CoLu on amorphous ZrO2 with 2 O/nm² between them by ML-r²SCAN (remark: a learned potential made the glass) => unrelaxed work of adhesion 4.13 J/m2
Sb on an amorphous ZrO<sub>2</sub> substrate by ML-r²SCAN (remark: a learned potential made the glass) => unrelaxed work of adhesion 0.25 J/m2